Machine-learning estimates for materials that may not exist:

BaTeSe2 in Pm, Cl on Se's site by ML-r²SCAN+rVV10 with HSE06 band edges (remark: further charges may be stable) => E(0/1+) - E_VBM 0.97 eV
orthorhombic ordered Cs0.5Rb0.5Li2Sb in No. 25 by ML-r²SCAN+rVV10 => average lattice thermal conductivity κ_L at room temperature without isotope scattering (Boltzmann transport equation, r2SCAN) 1.36 W/m·K
InGaAs2(110)/PtGe interface by ML-r²SCAN with HSE06 band edges (remark: this method failed a lab check) => E_c − E_F at the interface 0.02 eV
amorphous Ti63Si25Al12 oxide by ML-r²SCAN (remark: a learned potential made the glass) => static dielectric constant 15.1
monoclinic Pd8Al2Sb in No. 12, (100) facet by an ML model of the study of adsorption in HSE06+D4 (starting from r²SCAN's structures) => HSE06-D4 adsorption energy of CO -1.51 eV
Ge0.71875Si0.28125/Ge heterojunction on Si0.75Ge0.25(110) by ML-HSE06 + spin-orbit coupling (remark: this method failed a lab check) => valence band offset (Si0.28125Ge0.71875 relative to Ge) -0.31 eV
Y12TeP10Se in P-3m1 by ML-r²SCAN => formation energy per atom -1.91 eV/atom
monoclinic SrZnUO5 in No. 9 by ML-r²SCAN => electron effective mass m* 31 mₑ